SnH₅CI₂.₅₁Br₀.₄₉N₂'s ML-estimated band gap energy is 2.31 electron volts. CoF sample notes — ML-estimated second-order elastic constant C44 should be 76 GPa.